Output of a DFT surrogate (not simulated directly)

compound	symmetry	theory	result
MnNaRbBr4	P21/m	ML-r2SCAN+U+rVV10 and HSE06	electronic permittivity 2.82
WK4O5	I4	ML-r2SCAN	electronic permittivity by r2SCAN 2.87
TaK7As2P2	Pmn21	ML-HSE06	electronic permittivity 4.91
BiAs3S4Cl4	Pnma	ML-HSE06	electronic permittivity 5.75
TaHfBaKO6	C2/m	ML-r2SCAN	electronic permittivity by r2SCAN 4.50
W2AgSmO8	Fdd2	ML-r2SCAN	electronic permittivity 4.42
S5F12	P21/c	ML-HSE06	electronic permittivity 2.30
CrAlF6	R-3	ML-HSE06	electronic permittivity 2.22
CsTl2AtF2	R-3m	ML-HSE06	electronic permittivity 4.08
Ir2Na3SbO6	C2/m	ML-HSE06	electronic permittivity 4.58
ICrF6	R-3	ML-HSE06	electronic permittivity 2.80
RbCrGeSe3	P21/m	ML-HSE06	electronic permittivity 7.59